Estimates for ideal, clean interfaces

{"formula": "rhombohedral Ga2O3(01-12) covered by brownmillerite Ca2Al2O5(010)", "xc": "estimated r2SCAN+rVV10", "separation work [J m⁻²]": 2}
{"formula": "B2 TlCl(100) covered by orthorhombic Gd3GaO6(110)", "xc": "estimated r2SCAN+rVV10", "separation work [J m⁻²]": 0.6}
{"formula": "cubic GaP(110) covered by cubic CoSi2(111)", "xc": "estimated r2SCAN+rVV10", "remark": "this method failed a lab check: work of separation", "separation work [J m⁻²]": 1.4}
{"formula": "cubic C(100) covered by CuAu-I-type MnPt(001)", "xc": "estimated r2SCAN+rVV10", "remark": "this method failed a lab check: work of separation", "separation work [J m⁻²]": 5.2}
{"formula": "P21/m MoTe2(001) on Fd-3m LuRh2(100)", "xc": "estimated r2SCAN+rVV10", "separation work [J m⁻²]": 1.6}
{"formula": "P-6m2 MoC(10-10) on Cmcm InVO4(011)", "xc": "estimated r2SCAN+rVV10", "remark": "this method failed a lab check: work of separation", "separation work [J m⁻²]": 1.3}
{"formula": "I-42d ZnGeP2(100) on I4/mmm BaO2(001)", "xc": "estimated r2SCAN+rVV10", "separation work [J m⁻²]": 1.1}
{"formula": "rhombohedral ZnTiO3(10-14) covered by monoclinic HfZrO4(10-2) [ferroelectric hafnia (210)]", "xc": "estimated r2SCAN+rVV10", "separation work [J m⁻²]": 1.4}
{"formula": "cubic Li2Te(111) covered by trigonal SnSe2(0001)", "xc": "estimated r2SCAN+rVV10", "separation work [J m⁻²]": 0.4}
{"formula": "R-3m TlBiS2(0001) on Pnma BaI2(101)", "xc": "estimated r2SCAN+rVV10", "separation work [J m⁻²]": 0.3}
{"formula": "orthorhombic Ti6Ge5(110) covered by cubic TiC(100)", "xc": "estimated r2SCAN+rVV10", "separation work [J m⁻²]": 2.8}
{"formula": "monoclinic HgCdO2(100) covered by orthorhombic VB(010)", "xc": "estimated r2SCAN+rVV10", "remark": "this method failed a lab check: work of separation", "separation work [J m⁻²]": 3.2}